{"formula": "trigonal MnSi2Ni9", "sg": "#164", "xc": "ML-r2SCAN", "cell volume per atom [Å³/atom]": 10.7}
{"formula": "trigonal Pb2MoO6", "sg": "#150", "xc": "ML-r2SCAN", "cell volume per atom [Å³/atom]": 14.3}
{"formula": "orthorhombic GeHf2N4", "sg": "#62", "xc": "ML-r2SCAN", "cell volume per atom [Å³/atom]": 12.3}
{"formula": "BaScOsO6", "sg": "P312", "xc": "ML-r2SCAN", "cell volume per atom [Å³/atom]": 15.6}
{"formula": "orthorhombic ZrHfGe2", "sg": "#55", "xc": "ML-r2SCAN", "cell volume per atom [Å³/atom]": 18.7}
{"formula": "TaPd4SiAu2Sn", "sg": "Amm2", "xc": "ML-PBEsol", "cell volume per atom [Å³/atom]": 16.1}
{"formula": "tetragonal CaMgS2", "sg": "#123", "xc": "ML-r2SCAN", "cell volume per atom [Å³/atom]": 20.3}
{"formula": "orthorhombic Mn2FeRuO6", "sg": "#73", "xc": "ML-r²SCAN+U", "cell volume per atom [Å³/atom]": 11.0}